# Predictions of a model fitted to DFT for possibly hypothetical materials (not first-principles results)

At the ML-r²SCAN+rVV10 level, Pb(001) in contact with Nb2C(01−12) (remark: this method failed a lab check) shows a work of separation of 2.25 J/m². According to ML-r²SCAN+rVV10, K(110) in contact with LaPO4(001) (remark: this method failed a lab check) has a work of separation of 0.46 J/m². According to ML-r²SCAN+rVV10, NiAl(110) in contact with tungsten carbide-type TaN(10−10) (remark: this method failed a lab check) has a work of separation of 2.00 J/m². According to ML-r²SCAN+rVV10, Ir(111) on B-ended MgB2(0001) (aluminium diboride structure) (remark: this method failed a lab check) has a work of separation of 5.02 J/m².